Output of a DFT surrogate for possibly hypothetical materials (not first-principles results)

ML-DFT-r2SCAN gives SrPd2In [Pmmn] a DOS at E_F with SOC of 0.394 per eV per atom.